Q: What does ML-r²SCAN with HSE06's shift give for amorphous germanium-antimony-tellurium-sulfur (15 at.% Ge, 39 at.% Sb, 5 at.% Te and 41 at.% S) (remark: a learned potential made the glass; this method failed a lab check)?
A: The predicted Tauc optical gap is 0.77 eV.